{"compound": "Cs4HgS2", "space_group": "R-3m, #166", "method": "ML-r2SCAN meta-GGA", "electronic dielectric permittivity ε_el (r2SCAN meta-GGA)": 3.65}
{"compound": "amorphous HfO2 with a LaLu metal gate", "method": "ML-r2SCAN meta-GGA", "remark": "a learned potential made the glass", "unrelaxed interfacial separation energy per unit area [J/m²]": 3.56}
{"compound": "Cs4Rb4Na4SbP3O16", "space_group": "P-1, #2", "method": "ML-r2SCANh", "high-frequency dielectric constant": 2.50}
{"compound": "HfSi on InP(110)", "method": "ML-r2SCAN meta-GGA", "interfacial energy [J/m²]": 0.71}